Estimates, from a fitted model

For each compound: ML-estimated band gap E_g [eV]; ML-estimated fusion temperature [K]; ML-estimated thermal conductivity k [W/(m K)]; ML-estimated formation enthalpy per atom [eV/at.]
NaLaIn4Se8 | 1.8, 1165, 0.72, -1.0
Se0.74Te0.26 | 1.4, 586, 1.4, -0.01
Ag0.15Cu0.85S2 | 1.2, 938, 13, -0.17
BSb0.77As0.23 | 1.5, 1524, 130, 0.09
Sm3SnS6Cl | 2.2, 1510, 0.80, -1.9
CsHfNaS3 | 2.6, 1357, 0.9, -1.7
Cs2CdGe3Te8 | 1.1, 816, 0.49, -0.46
Ba0.02Fe1.98O3 | 2.1, 1735, 10, -1.7
Na0.65Bi0.27Ga0.18I2 | 1.9, 638, 0.30, -0.9
Ba2EuS3 | 2.2, 2015, 2.0, -2.4
Na2FeGe3O6.4Se1.6 | 2.6, 1155, 1.8, -1.7
Ga(BrO3)3 | 4.8, 563, 1.9, -0.33
SrSi7P10 | 1.3, 1411, 3.7, -0.38
TbO3 | 3.1, 1423, 3.4, -2.5
Ru0.9La0.1S1.9 | 1.0, 1706, 9, -0.74
Mo0.26W0.74S1.34Se0.66 (P6_3/mmc) | 1.9, 1531, 36, -0.8